Surrogate-model predictions

Crystal	System	Method	Result
HfO2	+1 state of Al on interstitial sites, monoclinic	ML-estimated HSE06	migration energy 2.71 eV
monoclinic ZrO2	complex of an As_Zr substitution and a nickel interstitial	estimated HSE06	fixed-charge binding energy (q = +1) 0.99 eV